Properties predicted by machine learning for possibly hypothetical materials:

Sr3AlP3 (Cmce), Na on Sr's site, in the growth that favours it most
functional: ML-r2SCAN+rVV10 with HSE06 band edges
remark: further charges may be stable
formation energy (EF = Eg/2): 0.78 eV

Zn₂Al₂PN₅ (No. 100), P monovacancy
functional: ML-HSE06 hybrid DFT
remark: further charges may be stable
ε(+/0) − Ev: 1.81 eV

NbGe (No. 198)
functional: ML-r2SCAN meta-GGA
average linear thermal expansion coefficient at 300 K: 8.7 ppm/K

film of GdTaO₄(010) on ZnAs(010)
functional: ML-r2SCAN+rVV10
remark: this method failed a lab check
interfacial work of separation: 0.53 J m-2

RbCaNbS₄ (No. 11), (11-1) surface plane, from the bulk band edges
functional: ML-HSE06 hybrid DFT
ionization potential (IP): 5.81 eV

NaCa2Lu2AsSe4 (C2/m), (31-2) surface
functional: ML-r2SCAN meta-GGA
specific surface energy: 0.48 J m-2

RbAlI₄ (No. 14)
functional: ML-r2SCAN+rVV10
electron effective mass: 0.94 m_0

Be6SiP2S (P-4m2)
functional: ML-G0W0 with spin-orbit coupling
estimated energy band gap: 1.09 eV

AuAlS₂ (No. 166)
functional: ML-HSE06 hybrid DFT
optical permittivity ε_opt: 6.68

Na₃RhS₃ (No. 148)
functional: ML-r2SCAN meta-GGA
formation energy per atom: -1.01 eV atom⁻¹

interface between Sc(0001) and LiCl(001) (rock salt type)
functional: ML-r2SCAN+rVV10 with HSE06 band edges
n-type barrier height: 2.38 eV

glassy Sr₀.₄₅Ta₀.₃₂Si₀.₂₃O₁.₇₁
functional: ML-HSE06 hybrid DFT
remark: a learned potential made the glass
estimated gap with tail states: 5.12 eV

NbSb₂(20-1)/Ba₃As₂O₈(01-12) interface
functional: ML-r2SCAN+rVV10 with HSE06 band edges
remark: this method failed a lab check
n-type barrier height: 2.47 eV

amorphous Al71B17Ti12 oxide
functional: ML-r2SCAN+rVV10
remark: a learned potential made the glass
Young modulus: 139 GPa

Ca12AgZn6 (Im-3)
functional: ML-r2SCAN meta-GGA
shear modulus μ: 11.7 GPa

C10H17N3O5S (P21)
functional: ML-r2SCAN+rVV10
electron effective mass: 8.5 m_0